Estimated by a model fitted to DFT

Compound, Space group, System, Theory, Result
Sc2O3, -, "Br_O with a neighbouring V_O in charge state +3, bixbyite", ML-HSE06, long-range migration barrier 2.05 eV
ZnS, -, "Nb_Zn–V_Zn complex [+1], zinc-blende", ML-predicted r2SCAN, kinetic barrier to long-range diffusion 1.71 eV
molybdenite (MoS2), P63/mmc, extra N atom between lattice sites next to the Zn_Mo substitutional defect, ML-estimated HSE06, binding energy associated with Zn_Mo(0) + N_i(+1) → Zn_Mo–N_i(+1) 1.06 eV
InGaZnO4, P2/m, "Na on Ga's site next to interstitial O, an ordered alloy", ML-HSE06, binding energy associated with Na_Ga(-1) + O_i(0) → Na_Ga–O_i(-1) 1.22 eV